According to ML-DFT (r2SCAN), Zn3V4Hf2C3 (C2/c, No. 15) has a plasma frequency ωp of 1.93 eV.

At the ML-r2SCAN+U+rVV10 level, TiScSiBO7 (P3m1, No. 156) shows a predicted E_gap of 2.96 eV.

According to ML-HSE06 with spin–orbit coupling, the InAlN (6.25% In)–AlGaN (87.5% Al) heterointerface on GaN(10−10) (remark: this method failed a lab check) has a valence band step from Al0.875Ga0.125N to In0.0625Al0.9375N of -0.03 eV.

According to ML-r2SCAN+rVV10, amorphous hafnium zirconium scandium lanthanum oxide (Zr/(Hf+Zr+Sc+La) = 0.27, Sc/(Hf+Zr+Sc+La) = 0.18, La/(Hf+Zr+Sc+La) = 0.12) (remark: a learned potential made the glass) has a Young modulus of 132 GPa.

At the ML-DFT (r2SCAN) level, K2BaTa2S7 (I4/mmm) (at 300 K) shows an isotopically pure lattice thermal conductivity of 1.65 W/(m·K).

According to ML-DFT (r2SCAN), AuSnAl4Mn2 (P42/mnm, No. 136) has a ΔHf of -0.18 eV/atom.

According to ML-DFT (r2SCAN), Rh2Si/GaSb(100) has an interface energy E_int of 0.77 J/m2.

According to ML-r2SCAN+rVV10, amorphous tellurium aluminum zinc gallium oxide (Al/(Te+Al+Zn+Ga) = 0.26, Zn/(Te+Al+Zn+Ga) = 0.22, Ga/(Te+Al+Zn+Ga) = 0.12) (remark: a learned potential made the glass) has a dens. of 4.95 g/cm³.

According to ML-DFT (r2SCAN), Ba2GeS4 (I-42m, No. 121) has a modulus of rigidity of 15.4 GPa.

According to ML-r2SCAN+rVV10, Im-3m Nb(110) on Fm-3m Ba2MgWO6(110) (remark: this method failed a lab check) has a work of separation (WoS) of 1.87 J/m2.

At the ML-DFT (r2SCAN) level, the crystalline Ta3AlC4/amorphous SiO2 interface (remark: a learned potential made the glass) shows an unrelaxed W_sep of 0.95 J/m2.

At the ML-DFT (r2SCAN) level, the (201) surface plane of AlMn4Ge (P4/nmm, No. 129) shows a γ_surf of 1.48 J/m2.

At the ML-PBEsol+U level, NaBa7Fe2Ti3Ta3O24 (R3m) (remark: without LO-TO splitting) shows a top zone-centre optical mode of 829 cm^-1.

At the ML-r2SCAN+rVV10 level, trigonal SiO2(10-10) on a GdSF(001) (P4/nmm) substrate (remark: this method failed a lab check) shows a work of separation (WoS) of 2.03 J/m2.

According to ML-r2SCAN+rVV10, amorphous aluminum silicon oxide (Si/(Al+Si) = 0.44) (remark: a learned potential made the glass) has a Young modulus of 100 GPa.

At the ML-r2SCAN, quasi-harmonic to first order level, GaScO3 (R3m, No. 160) shows an average linear CTE at room temperature (r2SCAN) of 5.8 ppm/°C.